Machine-learning estimates, not calculations

Ti₉Se₂ (010)/La₂BiO₂ (103) interface; ML-estimated r2SCAN+rVV10; work of separation 1.48 J/m²
NbAs₂ (201̄)/Cr₃C (001) interface; ML-estimated r2SCAN+rVV10; work of separation 4.2 J/m²
Mo₅Si₃ (110)/Zn (0001) interface; ML-estimated r2SCAN+rVV10; work of separation 2.78 J/m²
CaZrO₃ (001) covered by Sc (0001); ML-estimated r2SCAN+rVV10 (remark: this method failed a lab check: a work of adhesion's change between two substrates); work of separation 2.29 J/m²
Pd₃S (110)/YbHg (100) interface; ML-estimated r2SCAN+rVV10; work of separation 3.42 J/m²
Ti₃Al (0001)/NiSb (0001) interface; ML-estimated r2SCAN+rVV10; work of separation 4.09 J/m²
C2/m TaSb2(10-1) on Pm-3m ZrRh3(111); ML-estimated r2SCAN+rVV10; work of separation 2.59 J/m²
Te (101̄0)/SrAgP (101̄4) interface; ML-estimated r2SCAN+rVV10; work of separation 1 J/m²
Ti₂N (210)/Ag (100) interface; ML-estimated r2SCAN+rVV10; work of separation 2.83 J/m²
Sc₃InN (100)/TiRe (110) interface; ML-estimated r2SCAN+rVV10; work of separation 3.62 J/m²
tetragonal MoO₂ (001)/BaCl₂ (100) interface; ML-estimated r2SCAN+rVV10 (remark: this method failed a lab check: work of separation); work of separation 0.75 J/m²
hexagonal GaN (112̄0)/cubic PbTiO₃ (110) interface; ML-estimated r2SCAN+rVV10; work of separation 1.59 J/m²
Pt (111)/ZnO (0001)B interface; ML-estimated r2SCAN+rVV10 (remark: this method failed a lab check: work of separation); work of separation 1.84 J/m²
GaAs (110)/HgF₂ (110) interface; ML-estimated r2SCAN+rVV10; work of separation 1.95 J/m²
P63/mmc Ru(10-11) on Pnma Ni2Si(001); ML-estimated r2SCAN+rVV10; work of separation 4.45 J/m²
Li₃PO₄ (110) covered by AgMg (110); ML-estimated r2SCAN+rVV10 (remark: this method failed a lab check: a work of adhesion's change between two substrates); work of separation 0.57 J/m²